Neural-network predictions:

According to ML-r2SCAN+U, monoclinic Fe2 S4 Sr1 [#11] (at T = 300 K) has a monoisotopic lattice thermal conductivity of 2.93 W/mK.
According to ML-HSE06 hybrid DFT, Ta9O21(PO4) [I-4] has an optical dielectric constant of 4.21.
At the ML-r2SCAN+rVV10 with HSE06 band edges level, indium(101) bonded to calcite-structured calcium carbonate (10−14) shows an n-type barrier height of 3.27 eV.
According to ML-r2SCAN meta-GGA, the tetragonal Al1 Cu1 Hg2 Te4(101) surface [#82] has a γ_surf of 0.28 J/m2.
According to ML-r2SCAN meta-GGA, monoclinic N4 Na1 Ta1 W1 [#6] has a bulk elastic modulus of 96 GPa.
According to ML-r2SCAN meta-GGA, tetragonal Ir3 P4 Ti1 Zn2 [#115] has an intraband plasma frequency of 3.36 eV.
According to ML-HSE06 with spin–orbit coupling, the Al0.625Ga0.375As0.8125P0.1875/In0.125Al0.125Ga0.75As0.8125Sb0.1875 heterojunction on a (001) GaAs substrate (remark: this method failed a lab check) has a CBM of In0.125Al0.125Ga0.75As0.8125Sb0.1875 relative to Al0.625Ga0.375As0.8125P0.1875 of -0.18 eV.
According to ML-r2SCAN+rVV10 with HSE06 band edges, cubic cadmium sulfide (111)A/tricalcium tungstate (10-1) has a VBM of CdS relative to Ca3WO6 of 1.47 eV.
According to ML-r2SCAN meta-GGA, Ba21B6N20 [P2] has an E_form of -0.93 eV per atom.
At the ML-r2SCAN meta-GGA level, FeRh14In [Amm2] shows an E_form of -0.04 eV per atom.
At the ML-r2SCAN+rVV10 with HSE06 band edges level, the point defect Te_As in monoclinic As1 La1 Sr1 Te1 [#14] (Δμ at the growth limit of lowest defect ΔHf) (remark: further charges may be stable) shows an E_form (EF at midgap) of -0.35 eV.
According to ML-r2SCAN meta-GGA, trigonal Ag2 Ca1 La3 Sr2 [#158] has an intraband plasma frequency of 1.72 eV.
According to an ML model of a dielectric-dependent hybrid with spin–orbit coupling, LaInO3/KNbO3 on BiInO3(001) (remark: this method failed a lab check) has a CBM of KNbO3 relative to LaInO3 of -1.99 eV.
At the ML-r2SCAN meta-GGA level, monoclinic Cs4 Ge2 K3 Rb3 Sn3 Zn5 [#6] shows an electron effective mass of 0.74 m_0.
According to ML-r2SCAN+rVV10, I4/mmm Ba4As2O(001) on Pm-3m HfRu(100) (remark: this method failed a lab check) has a work of separation of 1.88 J/m2.
According to ML-r2SCAN meta-GGA, Pd and In on each other's sites in Mn2Pd3CuIn2 [R3m] (charge: 0) has a site-exchange energy for two neighboring atoms of 0.68 eV.